ML-DFT-r2SCAN predicts that Sn2Ni9Mn in No. 123 has a C33 of 248 GPa.
ML-r2SCAN + SOC gives TiMgSb2O8 in No. 35 a conduction-electron spin splitting of 0.0 meV.
ML-DFT-r2SCAN gives AlCa30YO32 in No. 123 an average longitudinal optical (LO) phonon energy of 66.2 meV.
ML-DFT-r2SCAN gives SnAl2S in No. 122 a ZPE of 41.0 meV per atom.
ML-r2SCAN+U predicts that W2Y2O7 in No. 88 has a vibrational contribution to the free energy at 100 K of 60.9 meV per atom.
ML-DFT-r2SCAN gives VFe3 in No. 63 an ε″(633 nm) of 24.6.
ML-DFT-r2SCAN gives Fe6ZrY3O7 in No. 156 an unsigned degree of spin polarisation at EF of 3.3 %.
ML-DFT-r2SCAN gives ZnAg2SiSeS3 in No. 8 a maximum clamped-film piezoelectric constant e31,f of 0.296 C/m².
ML-r2SCAN+U gives Mn2FeTcO6 in R3 (at 300 K) a cutoff frequency for 90% of the phonon heat transport of 166 cm⁻¹.
ML-DFT-r2SCAN gives SbGa2 in No. 141 an optical reflectivity R at 550 nm of 70.2 %.
ML-r2SCAN+rVV10 predicts that Hf3Y3Sb5P in No. 12 has a C12 of 45 GPa.
ML-DFT-r2SCAN gives Pd3MgP2 in No. 12 a total density of states (TDOS) at EF of 0.366 per eV per atom.